These calculated values have been blurred a little, so none is exact

approximate DFT-HSE06 gives a Ca–N defect pair (Ca_Hf–N_O) in monoclinic hafnia an Eb for Ca_Hf′′ + N_O′ ⇌ (Ca_Hf–N_O)′′′ (isolated defects minus complex) of -1.18 eV.